# Surrogate-model predictions

ML-r2SCAN on a learned potential's paths run on MgSe (I41md), magnesium vacancy diffusion, ion charge: 2, path: the easiest finished: Em = 0.6 eV
ML-r2SCAN on a learned potential's paths run on Hf3GeO8 (I-42m), Hf migration by the vacancy mechanism, charge: 4, path: the easiest finished: Em = 2.9 eV
ML-r2SCAN on a learned potential's paths run on Dy2Mn12P7 (P-6), P migration by the vacancy mechanism, path: the easiest finished: Em = 1.1 eV
ML-HSE06 on a learned potential's paths run on Ca4ZrTi3O12 (I4mm), O migration by the vacancy mechanism, charge: -2, path: the easiest finished: Em = 0.5 eV
ML-r2SCAN on a learned potential's paths run on N3O4Sb2 (Pm), oxygen vacancy diffusion, ion charge: -2, path: the easiest finished: Em = 0.5 eV
ML-r2SCAN on a learned potential's paths run on CdO11P4 (P-1), phosphorus vacancy diffusion, ion charge: 2, path: the easiest finished: Em = 1.8 eV
ML-HSE06 on a learned potential's paths run on BiKTe2 (Fd-3m), tellurium vacancy diffusion, ion charge: -2, path: the easiest finished: Em = 1.0 eV
ML-HSE06 on a learned potential's paths run on BaO6SrZr2 (P4/mmm), Zr_i diffusion, ion charge: 2, path: the easiest finished: Em = 1.6 eV
ML-r2SCAN on a learned potential's paths run on La2BN3 (C2/m), La migration by the vacancy mechanism, charge: 3, path: the easiest finished: Em = 2.0 eV
ML-r2SCAN on a learned potential's paths run on Sc (P63/mmc), Sc migration by the vacancy mechanism, path: the easiest finished: Em = 0.6 eV
ML-r2SCAN on a learned potential's paths run on CaWSe4 (I41/a), Ca migration by the interstitial mechanism, charge: 2, path: the easiest finished: Em = 0.6 eV
ML-HSE06 on a learned potential's paths run on O7Sc2Sn2 (C2/m), scandium vacancy diffusion, ion charge: 3, path: the easiest finished: Em = 1.8 eV
ML-r2SCAN+rVV10 on a learned potential's paths run on PbTe4Y2 (R-3m), lead vacancy diffusion, path: the easiest finished: Em = 1.5 eV
ML-r2SCAN on a learned potential's paths run on Mg2O3Zn (Cmcm), Zn_i diffusion, ion charge: 2, path: the easiest finished: Em = 0.5 eV
ML-r2SCAN+rVV10 on a learned potential's paths run on K2NOPu5Ru (Pnma), potassium vacancy diffusion, ion charge: 1, path: the easiest finished: Em = 0.5 eV
ML-HSE06 on a learned potential's paths run on CaGeO5Zr (P-1), calcium vacancy diffusion, ion charge: 2, path: the easiest finished: Em = 2.1 eV
ML-r2SCAN on a learned potential's paths run on Hf2Mn2Rh (I4/mmm), manganese vacancy diffusion, path: the easiest finished: Em = 1.0 eV
ML-r2SCAN on a learned potential's paths run on Ca4Nb2O9 (Pmn21), calcium vacancy diffusion, ion charge: 2, path: the easiest finished: Em = 0.9 eV
ML-r2SCAN on a learned potential's paths run on LiScVO4 (Cmcm), O migration by the vacancy mechanism, charge: -2, path: the easiest finished: Em = 0.6 eV
ML-r2SCAN+rVV10 on a learned potential's paths run on AuS6Ta2 (C2/m), sulfur vacancy diffusion, path: the easiest finished: Em = 1.1 eV
ML-HSE06 on a learned potential's paths run on AgGaO2 (R-3m), Ag migration by the vacancy mechanism, charge: 1, path: the easiest finished: Em = 0.5 eV
ML-r2SCAN on a learned potential's paths run on CuNi2 (Immm), nickel vacancy diffusion, path: the easiest finished: Em = 1.0 eV
ML-HSE06 on a learned potential's paths run on InPaGe2O8 (I-4m2), O migration by the vacancy mechanism, charge: -2, path: the easiest finished: Em = 0.8 eV
ML-r2SCAN on a learned potential's paths run on GePd4 (P-1), palladium vacancy diffusion, path: the easiest finished: Em = 0.7 eV